Machine-learning estimates, not calculations

monoclinic hafnium dioxide, Li–N complex (Li<sub>i</sub>–N<sub>i</sub>)
functional: ML-predicted HSE06 hybrid DFT
remark: shallow levels aren't counted
E<sub>c</sub> − ε(3+/2+): 3.9 eV